Surrogate-model predictions

Within ML-estimated r²SCAN+rVV10, tetragonal ruthenium dioxide (100)/hexagonal titanium silicon carbide (10-12) is found to have an ideal work of separation of 4.48 J/m^2. P-3m1 CaCd2P2(0001) on Fm-3m BaF2(111) was studied in ML-estimated r²SCAN+rVV10, where its ideal work of separation equals 0.82 J/m^2. orthorhombic iron carbide (010)/rhombohedral nickel carbide (01-12) was studied in ML-estimated r²SCAN+rVV10, where its ideal work of separation equals 5.42 J/m^2. P4/mmm Sr2Nb5O9(001) on Pm-3m NbO(100) was studied in ML-estimated r²SCAN+rVV10, where its ideal work of separation equals 4 J/m^2. Within ML-estimated r²SCAN+rVV10, cubic TmTl (111)/cubic palladium (100) is found to have an ideal work of separation of 3.86 J/m^2. cubic SmRh (110)/cubic yttrium dititanate (110) was studied in ML-estimated r²SCAN+rVV10 (remark: this method failed a lab check: work of separation), where its ideal work of separation equals 1.67 J/m^2. cubic lanthanum monosulfide (100)/tetragonal barium titanate (100) was studied in ML-estimated r²SCAN+rVV10 (remark: this method failed a lab check: work of separation), where its ideal work of separation equals 2.84 J/m^2. orthorhombic silicon disulfide (110)/tetragonal barium peroxide (001) was studied in ML-estimated r²SCAN+rVV10, where its ideal work of separation equals 0.23 J/m^2. orthorhombic silver thiophosphate (100)/monoclinic zirconia (11-1) was studied in ML-estimated r²SCAN+rVV10, where its ideal work of separation equals 0.62 J/m^2. Within ML-estimated r²SCAN+rVV10, cubic sodium selenide (110)/orthorhombic lanthanum lutetium oxide (100) is found to have an ideal work of separation of 0.82 J/m^2. Within ML-estimated r²SCAN+rVV10, cubic molybdenum (100)/cubic magnesium stannide (110) (remark: this method failed a lab check: work of separation) is found to have an ideal work of separation of 2.76 J/m^2. lead (001)/cobalt disilicide (110) was studied in ML-estimated r²SCAN+rVV10 (remark: this method has passed no lab check, and failed one on pairs that react), where its ideal work of separation equals 1.46 J/m^2. tungsten (110) [Im-3m]/orthorhombic copper germanide (001) was studied in ML-estimated r²SCAN+rVV10, where its ideal work of separation equals 3.66 J/m^2. Within ML-estimated r²SCAN+rVV10, cubic indium phosphide (111)B/trigonal lanthanum oxysulfide (0001) is found to have an ideal work of separation of 0.74 J/m^2. rhodium (001)/molybdenum monoboride (110) was studied in ML-estimated r²SCAN+rVV10 (remark: this method has passed no lab check, and failed one on pairs that react), where its ideal work of separation equals 4.73 J/m^2. hexagonal Ru7B3 (0001)/trigonal GST (0001) was studied in ML-estimated r²SCAN+rVV10 (remark: this method failed a lab check: work of separation), where its ideal work of separation equals 2.74 J/m^2. cubic gold (100)/orthorhombic BaPd (111) was studied in ML-estimated r²SCAN+rVV10, where its ideal work of separation equals 2 J/m^2. orthorhombic titanium monosilicide (001)/rhombohedral rubidium iodate (11-20) was studied in ML-estimated r²SCAN+rVV10 (remark: this method failed a lab check: work of separation), where its ideal work of separation equals 2.38 J/m^2. Within ML-estimated r²SCAN+rVV10, cubic niobium carbide (100)/cubic lead telluride (110) (remark: this method failed a lab check: work of separation) is found to have an ideal work of separation of 0.89 J/m^2. cubic tantalum nitride (100)/hexagonal Zr2N2S (0001) was studied in ML-estimated r²SCAN+rVV10 (remark: this method failed a lab check: work of separation), where its ideal work of separation equals 2.43 J/m^2. Within ML-estimated r²SCAN+rVV10, P63/mmc Hf(10-10) on Fm-3m SnF3(100) (remark: this method failed a lab check: work of separation) is found to have an ideal work of separation of 3.22 J/m^2. Within ML-estimated r²SCAN+rVV10, tantalum nitride (10-10) [P-6m2]/cubic ErAuSn (110) (remark: this method failed a lab check: work of separation) is found to have an ideal work of separation of 1.85 J/m^2. Within ML-estimated r²SCAN+rVV10, cubic strontium sulfide (100)/cubic cadmium sulfide (100) is found to have an ideal work of separation of 0.81 J/m^2. Within ML-estimated r²SCAN+rVV10, hexagonal scandium diboride (11-20)/orthorhombic iridium monosilicide (011) is found to have an ideal work of separation of 4.86 J/m^2.